Learned estimates of DFT results for known or invented materials (not first-principles results):

## Bi2Te2Se (R-3m), Se on Te's site, in the growth that favours it most
ML-r²SCAN+rVV10 with HSE06 band edges results
remark: further charges may be stable
midgap formation energy: 0.05 eV

## H27C18N3O13 (Pnnm, No. 58), v_H center, in the growth that favours it most
ML-r²SCAN with HSE06 band edges results
remark: further charges may be stable
midgap formation energy: 1.26 eV

## K2PtS2 (Cmc21, No. 36), Pt_K center, in the growth that favours it most
ML-r²SCAN with HSE06 band edges results
remark: further charges may be stable
midgap formation energy: 1.67 eV

## LiBaAs (P-6m2, No. 187), Sr_Ba center, in the growth that favours it most
ML-r²SCAN+rVV10 with HSE06 band edges results
remark: further charges may be stable
midgap formation energy: 0.20 eV

## SrFeSbO6 (P312, No. 149), v_O center
an ML model of the study of a defect (r²SCAN, against HSE06's band edges) results
remark: further charges may be stable
defect formation energy at mid-gap under the most favorable growth conditions: 1.00 eV

## HgS2 (Pa-3, No. 205), Sc_S center, in the growth that favours it most
ML-r²SCAN with HSE06 band edges results
remark: further charges may be stable
midgap formation energy: 2.63 eV

## Ga2PbO5 (Cmcm, No. 63), v_O center, in the growth that favours it most
ML-r²SCAN with HSE06 band edges results
remark: further charges may be stable
midgap formation energy: -0.47 eV

## GaSe (P63/mmc, No. 194), N_Se center, in the growth that favours it most
ML-r²SCAN+rVV10 with HSE06 band edges results
remark: further charges may be stable
midgap formation energy: 1.47 eV

## CoGeNaO4 (P2_1/m), sodium-on-cobalt antisite, in the growth that favours it most
ML-r²SCAN with HSE06 band edges results
remark: further charges may be stable
midgap formation energy: 2.73 eV

## Cu3PSe4 (I-42m, No. 121), Br_Se center, in the growth that favours it most
ML-r²SCAN with HSE06 band edges results
remark: further charges may be stable
midgap formation energy: 1.35 eV

## La4NdY7Se24 (Pmn21, No. 31), v_La center, in the growth that favours it most
ML-r²SCAN with HSE06 band edges results
remark: further charges may be stable
midgap formation energy: 1.12 eV

## stannite Cu2CdSnTe4, Zr_Cd center, in the growth that favours it most
ML-r²SCAN+rVV10 with HSE06 band edges results
remark: further charges may be stable
midgap formation energy: 1.73 eV

## Li2CdSnSeS3 (Cm, No. 8), Ni_i center
an ML model of the study of a defect (r²SCAN, against HSE06's band edges) results
remark: further charges may be stable
defect formation energy at mid-gap under the most favorable growth conditions: 1.37 eV

## spinel MgSc2S4, H_i center, in the growth that favours it most
ML-r²SCAN with HSE06 band edges results
remark: further charges may be stable
midgap formation energy: 1.33 eV

## B26P3 (P-1, No. 2), v_P center, in the growth that favours it most
ML-r²SCAN+rVV10 with HSE06 band edges results
remark: further charges may be stable
midgap formation energy: 4.04 eV

## BN (R3m, rhombohedral), copper-on-boron substitution
an ML model of the study of a defect (r²SCAN, against HSE06's band edges) results
remark: further charges may be stable
defect formation energy at mid-gap under the most favorable growth conditions: 5.49 eV

## CsScSe3 (P-1, No. 2), F_Se center, in the growth that favours it most
ML-r²SCAN+rVV10 with HSE06 band edges results
remark: further charges may be stable
midgap formation energy: 1.06 eV

## C16H32N4O8S2 (P-1, No. 2), v_O center, in the growth that favours it most
ML-r²SCAN with HSE06 band edges results
remark: further charges may be stable
midgap formation energy: 0.63 eV

## Cu2PS10 (P21212), N on S's site, in the growth that favours it most
ML-r²SCAN+rVV10 with HSE06 band edges results
remark: further charges may be stable
midgap formation energy: 2.26 eV

## ordered In0.25Ga0.5Al0.25As (I-42m, No. 121), H_i center
an ML model of the study of a defect (r²SCAN+rVV10, against HSE06's band edges) results
remark: further charges may be stable
defect formation energy at mid-gap under the most favorable growth conditions: 2.01 eV

## ordered AgInSe1.5S0.5 (C2, No. 5), Mn_i center
an ML model of the study of a defect (r²SCAN+rVV10, against HSE06's band edges) results
remark: further charges may be stable
defect formation energy at mid-gap under the most favorable growth conditions: 1.27 eV

## Zn2WO4 (C2/c, No. 15), Ga_Zn center, in the growth that favours it most
ML-r²SCAN with HSE06 band edges results
remark: further charges may be stable
midgap formation energy: 1.08 eV

## SrZn2(AsO4)2 (P21/c, No. 14), Li_Sr center, in the growth that favours it most
ML-r²SCAN with HSE06 band edges results
remark: further charges may be stable
midgap formation energy: 1.54 eV

## MgAl2SnP4 (I-4), P vacancy, in the growth that favours it most
ML-r²SCAN with HSE06 band edges results
remark: further charges may be stable
midgap formation energy: 2.36 eV